Estimated by a model fitted to DFT

| compound | functional | remark | work per unit area to separate the interface into two free surfaces [J m-2] |
|---|---|---|---|
| Fd-3m HfMo2(100) on P-43m Cu3TaS4(110) | ML-estimated r2SCAN+rVV10 | this method failed a lab check: work of separation | 2.55 |
| Pd7Se4 (100) on a RbCl (100) substrate | ML-estimated r2SCAN+rVV10 | this method failed a lab check: work of separation | 0.5 |